Compound & Symmetry & Case & Functional & Remark & Result \\
\hline
amorphous Al56Se44 oxynitride with 15% N & - & - & ML-r²SCAN & a learned potential made the glass & per-atom formation energy -2.22 eV/atom \\
YCaF$_5$ & C2/c & Y vacancy (V$_\text{Y}$), in the growth that favours it most & ML-r2SCAN with HSE06 band edges & further charges may be stable & midgap formation energy -0.62 eV \\
FeAs$_4$ & C222$_1$ & C-for-As substitution (C$_\text{As}$) & ML-HSE & further charges may be stable & (0/−) acceptor level above the valence band 0.74 eV \\
In$_{0.4375}$Al$_{0.5}$Ga$_{0.0625}$As/In$_{0.3125}$Al$_{0.6875}$As interface on InP(001) & - & - & ML-HSE06 + SOC & this method failed a lab check & hole barrier from In$_{0.4375}$Al$_{0.5}$Ga$_{0.0625}$As into In$_{0.3125}$Al$_{0.6875}$As 0.03 eV \\
Co$_4$SrSi$_3$O$_{13}$ & P6$_3$ & temperature: 300 & ML-r²SCAN & - & mean κ$_{lat}$ at 300 K with no phonon–isotope scattering (r2SCAN phonon BTE) 7.0 W/(m·K) \\
Si$_{0.62}$Sr$_{0.26}$La$_{0.12}$O$_{1.02}$N$_{0.44}$ glass & - & - & ML-r²SCAN & a learned potential made the glass & per-atom formation energy -2.55 eV/atom \\
a-AlErO$_3$ on top of Ga$_2$AsSb & - & - & ML-r2SCAN with hybrid band edges & a learned potential made the glass; this method failed a lab check; 4f levels left out & electron barrier from Ga$_2$AsSb into AlErO$_3$ 2.60 eV \\
Ca$_5$WSb & P4/mmm & - & ML-r²SCAN & - & predicted bandgap 0.00 eV \\
La2HfTcO7 & C2221 & (051) surface & ML-r²SCAN & - & γ$_{surf}$ 1.33 J m⁻² \\
CdS(000-1) with a La$_3$Se$_4$ overlayer & - & - & ML-r2SCAN with HSE06 band edges & this method failed a lab check & barrier height Φ$_{Bn}$ 0.09 eV \\
largely disordered BaMo deposited on a-ZrO$_2$ & - & - & ML-r²SCAN & a learned potential made the glass; this method failed a lab check & effective workfunction Φ$_{eff}$ 3.49 eV \\
P6/mmm TaB$_2$(10-11)/F-43m ScNiSb(110) stack & - & - & ML-r2SCAN+rVV10 & this method failed a lab check & work of interfacial separation 2.30 J m⁻² \\
film of I-4 Ni$_3$P(110) on P6$_3$mc GaN(11-20) & - & - & ML-r2SCAN+rVV10 with HSE06 band edges & this method failed a lab check & barrier height Φ$_{Bn}$ 1.27 eV \\
HfTb$_3$SrTe$_2$NO$_4$ & P-1 & F-for-Te substitution (F$_\text{Te}$), in the growth that favours it most & ML-r2SCAN with HSE06 band edges & further charges may be stable & midgap formation energy 0.62 eV \\
Rb2La2US6 & C2/m & - & ML-GW (G0W0@HSE06) & - & predicted bandgap 3.09 eV \\
Ti$_2$CBi & Pmmn & - & ML-r2SCAN+rVV10 & - & bulk elastic modulus 78 GPa \\